MgRu₆Te₆ (C2/m, no. 12)
functional: ML-r²SCAN+rVV10
shear modulus: 37.6 GPa